# Properties predicted by machine learning

With ML-r2SCAN, we obtain for V2ZnMgO7 in Pnma an estimated minimum direct band gap of 3.06 eV.
With ML-r2SCAN, we obtain for KLiSiO3 in Pmn21 a largest longitudinal piezoelectric voltage constant of 73 mV m/N.
Calculations on SrY12Al2Sn10 in P4/mmm with ML-r2SCAN yield an ε2 at 3 eV excluding the intraband (Drude) term of 13.4.
With ML-r2SCAN+rVV10, we obtain for the AlSb(110)/KBr(100) interface a shortest distance across the interface of 2.53 Å.
Calculations on La3Cu11Si4 in P63/mmc with ML-r2SCAN yield a maximum ρλ over the transport axes of 30.6 ×10⁻¹⁶ Ω m².
With ML-r2SCAN, we obtain for Ir2NaB2 in I4/mmm an optical reflectivity R at 650 nm of 31.8 %.
Calculations on TaCe6O12 in R-3 with ML-r2SCAN yield a magnitude of the spin polarization at the Fermi level of 100.0 %.
With ML-r2SCAN, we obtain for InPt2CaSi in P4/nmm an optical reflectivity R at 650 nm of 65.7 %.
With ML-r2SCAN, we obtain for SnAu2Y6 in Immm a SOC-corrected cohesive energy of 4.49 eV/atom.
Calculations on the Si(110)/Ba2NF(01-12) interface, coincidence cell 2 with ML-r2SCAN+rVV10 yield a shortest distance across the interface of 1.70 Å.
Calculations on CuNa2AsS4 in C2 (calculated at 300 K) with ML-r2SCAN yield a τ_median of heat-conducting phonons of 3.20 ps.
Calculations on schafarzikite-type MgSb2O4 with ML-r2SCAN shifted to the HSE06 gap yield a static electronic birefringence of 0.057.
With ML-r2SCAN, we obtain for Ga5NiPt in P4/mmm a B/G of 3.56.
With ML-r2SCAN, we obtain for GaZn3La2 in Fmmm an E of 78 GPa.
Calculations on Tl3ZnNi in P3m1 with ML-r2SCAN+rVV10 yield an E of 38.4 GPa.
With ML-r2SCAN, we obtain for In4Y5Lu in P4/mmm a ρλ product along the best axis of 21.0 ×10⁻¹⁶ Ω m².